Surrogate-model predictions

| crystal | symmetry | case | theory | remark | result |
|---|---|---|---|---|---|
| zinc-blende ZnS | - | migration of the vanadium interstitial, 1+ charge state | ML-predicted DFT-r2SCAN | - | migration barrier 1.01 eV |
| HfO2 | Pca2_1, orthorhombic | nearest-neighbor Mn(Hf)–Ta(Hf) pair | ML-DFT-HSE06 | shallow levels aren't counted | donor level (+/0) above Ev 1.95 eV |
| monoclinic ZrO2 | P21/c | C on O's site next to interstitial O | ML-DFT-HSE06 | - | complex binding energy for C(O)²⁻ + O(i)²⁻ → (C(O)–O(i))⁴⁻ (positive = bound) -0.59 eV |
| zinc-blende InP | - | migration of the Ge interstitial, neutral charge state | surrogate DFT-r2SCAN | - | migration barrier 0.81 eV |
| wurtzite AlN | - | nearest-neighbor Ag(Al)–Si(Al) pair | ML-predicted DFT-HSE06 | - | complex binding energy for Ag(Al)⁻ + Si(Al)⁺ → (Ag(Al)–Si(Al))⁰ (positive = bound) 0.78 eV |
| zircon-type HfSiO4 | - | migration of the Zn interstitial, 1+ charge state | ML-predicted DFT-HSE06 | - | migration barrier 0.22 eV |
| wurtzite ZnO | - | nearest-neighbor Li(i)–Na(i) pair | ML-predicted DFT-HSE06 | - | complex binding energy for EF at the CBM (positive = bound) -0.35 eV |
| α-Al2O3 | R-3c, rhombohedral | nearest-neighbor Y(Al)–H(i) pair | surrogate DFT-HSE06 | shallow levels aren't counted | transition level (+/-) above Ev 5.42 eV |
| diamond cubic Si | - | nearest-neighbor Co(i)–Na(i) pair | ML-estimated DFT-HSE06 | shallow levels aren't counted | double donor level (2+/+) above Ev 0.71 eV |
| ordered crystalline InGaZnO4 | - | migration of the Fe interstitial, 1+ charge state | ML-predicted DFT-r2SCAN | - | migration barrier 0.46 eV |
| hexagonal GaN | - | nearest-neighbor P(N)–C(i) pair | ML-estimated DFT-HSE06 | - | complex binding energy for P(N)⁰ + C(i)⁰ → (P(N)–C(i))⁰ (positive = bound) 0.42 eV |
| BN | F-43m | C on N's site next to Y on B's site | estimated DFT-HSE06 | shallow levels aren't counted | double donor level (2+/+) above Ev 0.23 eV |
| Si2N2O | Cmc21 | Al on Si's site next to Ta on Si's site | ML-estimated DFT-HSE06 | - | complex binding energy for Al(Si)⁻ + Ta(Si)⁻ → (Al(Si)–Ta(Si))²⁻ (positive = bound) -0.43 eV |
| zinc-blende GaAs | - | vacancy-mediated Cl diffusion on the As sublattice, 1+ charge state | estimated DFT-r2SCAN | - | migration barrier 2.66 eV |
| C | Fd-3m, cubic | nearest-neighbor Mg(C)–Cr(i) pair | ML-estimated DFT-HSE06 | shallow levels aren't counted | acceptor level (0/-) above Ev 4.08 eV |
| zinc-blende GaSb | F-43m | Te on Sb's site next to interstitial Mn | estimated DFT-HSE06 | - | complex binding energy for Te(Sb)⁺ + Mn(i)⁺ → (Te(Sb)–Mn(i))²⁺ (positive = bound) -0.07 eV |
| bixbyite In2O3 | Ia-3, cubic | nearest-neighbor v(In)–Be(i) pair | ML-estimated DFT-HSE06 | - | complex binding energy for v(In)⁰ + Be(i)²⁺ → (v(In)–Be(i))²⁺ (positive = bound) 1.49 eV |
| fluorite CaF2 | - | nearest-neighbor Ba(Ca)–H(i) pair | surrogate DFT-HSE06 | - | complex binding energy for neutral pair from neutral constituents (positive = bound) 0.05 eV |
| 3C-SiC | - | migration of the N interstitial, 3+ charge state | ML-estimated DFT-r2SCAN | - | migration barrier 2.55 eV |
| ZnTe | F-43m | Ge on Zn's site next to interstitial N | ML-DFT-HSE06 | - | complex binding energy for EF at midgap (positive = bound) 0.65 eV |
| C-type Sc2O3 | - | nearest-neighbor Ga(O)–Sb(Sc) pair | estimated DFT-HSE06 | shallow levels aren't counted | transition level (+/-) above Ev 3.71 eV |
| hexagonal La2O3 | P-3m1 | I on O's site next to a vacancy of La | ML-DFT-HSE06 | - | complex binding energy for I(O)⁺ + v(La)³⁻ → (I(O)–v(La))²⁻ (positive = bound) 2.13 eV |
| 2H-WS2 | P63/mmc | Cd on W's site next to interstitial Ni | ML-predicted DFT-HSE06 | - | complex binding energy for EF at the VBM (positive = bound) 0.74 eV |
| rutile SnO2 | - | vacancy-mediated Te diffusion on the O sublattice, 2+ charge state | ML-estimated DFT-r2SCAN | - | migration barrier 2.69 eV |
| cuprite Cu2O | - | migration of the Br interstitial, 3+ charge state | ML-predicted DFT-r2SCAN | - | migration barrier 0.85 eV |
| beta-Ga2O3 | C2/m, monoclinic | nearest-neighbor C(O)–C(i) pair | ML-DFT-HSE06 | - | complex binding energy for Fermi level at the host's own trapped hole's level (positive = bound) -1.98 eV |
| zinc-blende ZnSe | F-43m | B on Zn's site next to interstitial C | surrogate DFT-HSE06 | - | complex binding energy for neutral pair from neutral constituents (positive = bound) 2.19 eV |
| beta-Si3N4 | - | nearest-neighbor C(N)–Mg(Si) pair | ML-predicted DFT-HSE06 | - | complex binding energy for C(N)⁰ + Mg(Si)⁻ → (C(N)–Mg(Si))⁻ (positive = bound) 0.97 eV |
| diamond-cubic Ge | Fd-3m | Ta on Ge's site next to interstitial Be | surrogate DFT-HSE06 | - | complex binding energy for Ta(Ge)⁺ + Be(i)⁰ → (Ta(Ge)–Be(i))⁺ (positive = bound) 0.56 eV |
| cubic Y2O3 | - | nearest-neighbor Mg(Y)–Se(O) pair | ML-estimated DFT-HSE06 | shallow levels aren't counted | donor level (+/0) above Ev 1.87 eV |
| rhombohedral perovskite LaAlO3 | - | nearest-neighbor Si(La)–Zr(Al) pair | ML-DFT-HSE06 | - | complex binding energy for Si(La)²⁺ + Zr(Al)⁺ → (Si(La)–Zr(Al))³⁺ (positive = bound) 0.11 eV |
| rutile TiO2 | P4_2/mnm, tetragonal | nearest-neighbor Zn(Ti)–Fe(i) pair | ML-estimated DFT-HSE06 | shallow levels aren't counted | double donor level (2+/+) above Ev 0.52 eV |